Machine-learning estimates, not calculations

Crystal & Space group & Case & Functional & Remark & Result \\
\hline
rock-salt magnesium oxide & - & complex formed by a Mn interstitial and a vanadium interstitial & ML-HSE & - & binding energy (> 0 is attractive) for ($\mathrm{Mn_{i}}$–$\mathrm{vanadium_{i}}$)[+5] from $\mathrm{Mn_{i}}$[+2] + $\mathrm{vanadium_{i}}$[+3] -1.72 eV \\
wurtzite ZnO & P63mc & Nb_Zn-Si_Zn complex & estimated HSE06 & shallow levels aren't counted & +5/+4 level below the conduction band minimum 1.58 eV \\
tetragonal ZrO2 & - & Au in interstitial configuration, q = +2 & ML-predicted HSE06 & - & hopping barrier for long-range diffusion 2.01 eV \\
hexagonal La2O3 & - & complex of substitutional Br on the O site and Li on the La sublattice at nearest-neighbour separation & ML-predicted HSE06 & - & binding energy for Br_O(-1) + Li_La(-2) → Br_O–Li_La(-3) 0.86 eV \\
zinc-blende BN & - & Mg on B's site next to interstitial Li & ML-predicted HSE06 & - & binding energy of the complex formed via Mg_B(0) + Li_i(+1) → Mg_B–Li_i(+1) 1.04 eV \\
monoclinic HfO2 & P21/c & interstitial Cr next to interstitial H & ML-predicted HSE06 & shallow levels aren't counted & transition level below conduction band (+4/+3) 3.81 eV \\
Sc2O3 & Ia-3 & migration of interstitial Ag, bixbyite, charge +2 & surrogate r2SCAN & - & migration barrier 1.51 eV \\
InGaZnO4 & P2/m & boron substituting for indium paired with a V_Zn vacancy, an ordered alloy & ML-HSE06 & - & complex binding energy with E_F at the conduction band's bottom 0.31 eV \\
silicon & - & complex of Re at a Si site and a Na atom at an interstitial site & ML-predicted HSE06 & shallow levels aren't counted & ε(+1/0) above the valence band maximum 1.01 eV \\
α-Al2O3 & - & Ge_Al-Sr_Al complex & ML-predicted HSE06 & shallow levels aren't counted & ε(+1/0) − E_V 0.83 eV \\
HfZrO4 & Pc & Al atom occupying a Hf site paired with interstitial Cr, an ordered alloy & ML-HSE06 & shallow levels aren't counted & transition level above valence band (-2/-3) 5.41 eV \\
rutile GeO2 & - & La on Ge's site next to Mg on Ge's site & surrogate HSE06 & shallow levels aren't counted & energy of the 0/-1 transition above the valence band top 1.14 eV \\
C & Fd-3m & interstitial C directly beside Lu on the C sublattice & surrogate HSE06 & - & binding energy (positive if they attract) (between neutral defects) 3.99 eV \\
4H-SiC & - & Mg on Si's site next to S on Si's site & ML-HSE06 & - & energy lowering upon pairing, Mg_Si(-2) + S_Si(+2) → Mg_Si–S_Si(0) 2.13 eV \\
anatase TiO2 & - & Zn on the Ti site paired with a Ti vacancy carrying total charge -4 & estimated HSE06 & - & kinetic barrier to long-range diffusion 2.31 eV \\
tetragonal SrTiO3 & I4/mcm & nearest-neighbour configuration of Li substituting for Ti and a vacant Sr site & surrogate HSE06 & - & complex binding energy with E_F at mid-gap -0.37 eV \\
SiGe, ordered as zinc blende (the real alloy is random) & - & complex of a P_Si substitution and a Pt_Ge substitution & ML-estimated HSE06 & shallow levels aren't counted & location of ε(0/-1) above the valence band edge 0.68 eV \\
rhombohedral LaAlO3 & - & one In atom in place of a host Al atom with the C-on-O substitution as its nearest neighbour & estimated HSE06 & shallow levels aren't counted & -1/-2 charge-state transition energy above the VBM 3.45 eV \\
3C-GaP & - & niobium on the gallium site paired with a vacancy on the gallium site & surrogate HSE06 & shallow levels aren't counted & thermodynamic charge transition level (-1/-2) from the valence band 1.43 eV \\
β-Si3N4 & - & Ge on Si's site next to Na on Si's site & estimated HSE06 & - & binding energy for Ge_Si(-2) + Na_Si(-3) → Ge_Si–Na_Si(-5) -1.92 eV \\
wurtzite GaN & - & Sn-on-Ga substitution as a nearest neighbour of interstitial C & ML-HSE06 & - & complex binding energy for total charge +2 -0.65 eV \\
bulk 2H-WSe2 & - & interstitial Co atom paired with Ti at a site normally held by W at nearest-neighbour distance & estimated HSE06 & shallow levels aren't counted & ε(0/-1) referenced to the valence band edge 0.28 eV \\
zinc-blende GaSb & - & La-on-Ga substitution next to S occupying one Sb site & estimated HSE06 & shallow levels aren't counted & energy of the +1/-1 transition above the valence band top 0.67 eV \\
rutile SnO2 & - & single Ga atom replacing Sn immediately neighbouring substitutional C on the O site & surrogate HSE06 & - & equilibrium binding energy at mid-gap 3.2 eV \\